Surrogate-model predictions

ML-estimated r²SCAN+rVV10 predicts that R-3m KLaO2(10-14) on I4/mmm Sr2TiO4(001) has an ideal work of separation of 1.51 J/m². ML-estimated r²SCAN+rVV10 predicts that tetragonal ZrAl$_3$ (001) on trigonal CaZn$_2$As$_2$ (10$\bar{1}$1) (remark: this method failed a lab check: work of separation) has an ideal work of separation of 1.26 J/m². ML-estimated r²SCAN+rVV10 predicts that Fddd Ag2SO4(111) on Fd-3m Si(110) has an ideal work of separation of 1.61 J/m². ML-estimated r²SCAN+rVV10 predicts that Im-3m Li(100) on Pnma CaTiO3(010) (remark: this method failed a lab check: work of separation) has an ideal work of separation of 1.84 J/m². ML-estimated r²SCAN+rVV10 gives trigonal Ta$_2$C (0001) on hexagonal PtSb (10$\bar{1}$0) an ideal work of separation of 3.46 J/m². ML-estimated r²SCAN+rVV10 gives Pm-3m PrB6(111) on Pm-3m TiRu(100) an ideal work of separation of 3.61 J/m². ML-estimated r²SCAN+rVV10 gives P-3m1 Sb2Te(0001) on P6/mmm YB2(11-20) an ideal work of separation of 1.39 J/m². ML-estimated r²SCAN+rVV10 gives the Ni (111)/brookite-structured TiO$_2$ (110) interface (remark: this method failed a lab check: a work of adhesion's change between two substrates) an ideal work of separation of 1.11 J/m². ML-estimated r²SCAN+rVV10 gives the Sr (001)/Ta$_2$Si (112) interface (remark: this method has passed no lab check, and failed one on pairs that react) an ideal work of separation of 1.84 J/m². ML-estimated r²SCAN+rVV10 predicts that monoclinic Nb$_2$Se$_3$ (10$\bar{1}$) on hexagonal Hf$_2$S (0001) has an ideal work of separation of 2.75 J/m². ML-estimated r²SCAN+rVV10 predicts that hexagonal LaZn$_5$ (11$\bar{2}$1) on orthorhombic Ti$_9$Se$_2$ (010) has an ideal work of separation of 2.26 J/m². ML-estimated r²SCAN+rVV10 gives monoclinic TiO (201) on bcc Na (110) an ideal work of separation of 0.87 J/m². ML-estimated r²SCAN+rVV10 gives the Ba (110)/Ti-terminated TiB$_2$ (0001) interface (remark: this method has passed no lab check, and failed one on pairs that react) an ideal work of separation of 1.98 J/m². ML-estimated r²SCAN+rVV10 predicts that I4/mmm TiAl3(001) on Pm-3n Nb3Ge(110) has an ideal work of separation of 4.03 J/m². ML-estimated r²SCAN+rVV10 gives rhombohedral Zr$_3$O (11$\bar{2}$3) on tetragonal Zr$_3$GeO$_8$ (101) (remark: this method failed a lab check: work of separation) an ideal work of separation of 3.09 J/m². ML-estimated r²SCAN+rVV10 predicts that P4/nmm HfSiS(001) on P-62m Pd2Ge(11-21) has an ideal work of separation of 0.86 J/m². ML-estimated r²SCAN+rVV10 predicts that fcc Au (110) on hexagonal Re (10$\bar{1}$0) has an ideal work of separation of 3.24 J/m². ML-estimated r²SCAN+rVV10 predicts that TaN (10$\bar{1}$1) (P$\bar{6}$m2) on tetragonal SrGa$_4$ (101) has an ideal work of separation of 2.9 J/m². ML-estimated r²SCAN+rVV10 predicts that tetragonal Cu$_2$HgGeS$_4$ (110) on tetragonal HgCdTe$_2$ (100) [zincblende (110)] has an ideal work of separation of 0.41 J/m². ML-estimated r²SCAN+rVV10 gives I4/mmm Ba2ZrS4(001) on R-3m MgCN2(01-12) an ideal work of separation of 0.73 J/m². ML-estimated r²SCAN+rVV10 predicts that P-3m1 SiTe2(0001) on I41/amd LuPO4(100) (remark: this method failed a lab check: work of separation) has an ideal work of separation of 0.25 J/m². ML-estimated r²SCAN+rVV10 predicts that fcc Pb (100) on tetragonal TiAl (110) has an ideal work of separation of 1.63 J/m². ML-estimated r²SCAN+rVV10 gives cubic NaF (100) on half-Heusler TaRuSb (110) an ideal work of separation of 0.73 J/m². ML-estimated r²SCAN+rVV10 predicts that rock-salt NdTe (100) on hexagonal Hf (10$\bar{1}$0) has an ideal work of separation of 1.82 J/m².